Surrogate-model predictions

{"compound": "Ca₃SnO (110) on NaInSe₂ (101̄4)", "method": "ML-predicted r2SCAN+rVV10", "interfacial work of separation [J/m2]": 1.07}
{"compound": "ScB₁₂ (111) on Fe₄N (111)", "method": "ML-predicted r2SCAN+rVV10", "interfacial work of separation [J/m2]": 6.23}
{"compound": "B-type pentoxide-type Ta₂O₅ (100) with a Cu (001) overlayer", "method": "ML-predicted r2SCAN+rVV10", "remark": "this method failed a lab check: a work of adhesion's change between two substrates", "interfacial work of separation [J/m2]": 1}
{"compound": "Ni (111) on Mg (0001)", "method": "ML-predicted r2SCAN+rVV10", "interfacial work of separation [J/m2]": 2.98}